Predictions of a model fitted to DFT for materials that may not exist (not calculations).

crystal  symmetry  system  method  specific surface energy [J/m^2]
(100)-oriented TlGa4Sb5 surface  Imm2, #44  -  ML-DFT (r2SCAN)  0.45
(0001)-oriented PbGe3O8 surface  R-3, #148  -  ML-r2SCAN+rVV10  1.23
OsNbO4  Pnc2  (010) surface  ML-DFT (r2SCAN)  1.44
(010)-oriented Mn3AuO surface  Imma, #74  -  ML-DFT (r2SCAN)  1.24